Estimates for ideal, clean interfaces

When a film of P4/mmm TiAlN2(001) [rock salt (100)] on Fm-3m BaS(100) is calculated with surrogate r²SCAN+rVV10 (remark: this method failed a lab check: work of separation), the interface separation energy is 0.76 J m-2.